# Predictions of a model fitted to DFT for materials that may not exist (not calculations)

With ML-DFT-r2SCAN, we obtain for the (221) surface of Ti$_3$PdN (space group Pm$\bar{3}$m) a surface energy of 2.52 J/m2.

Calculations on β-Al1.25In0.5Ga0.25O3/β-In0.25Ga1.75O3 on β-Ga2O3(010) with an ML model of a dielectric-dependent hybrid + spin-orbit coupling (remark: this method failed a lab check) yield a hole barrier from the first layer into the second of -0.11 eV.

With ML-DFT-r2SCAN, we obtain for the C–O antisite pair in Os$_4$C$_3$O (space group Pm$\bar{3}$m) (charge: 0) an energy to exchange two nearby atoms of -0.15 eV.

With ML-r2SCAN+U+rVV10, we obtain for Mn$_2$GeSi$_4$O$_{12}$ (space group P1) a bulk modulus of 88 GPa.

With ML-r2SCAN+rVV10, we obtain for the (100) surface of Sr2GeSe4 (space group Pnma) a surface energy of 0.50 J/m2.

Calculations on the (110) surface of HfTi3O8 (space group I-42d) with ML-r2SCAN+rVV10 yield an ionization potential of 7.49 eV.

With ML-r2SCAN+rVV10, we obtain for CsSiAsTe (space group P1) a mean lattice thermal conductivity with one isotope of each element at 300 K by the Boltzmann equation in r2SCAN of 0.52 W/(m K).

With ML-r2SCAN with HSE06's shift, we obtain for non-crystalline Ge$_{0.43}$Te$_{0.29}$Se$_{0.28}$ (remark: a learned potential made the glass; this method failed a lab check) an estimated Tauc gap of 0.64 eV.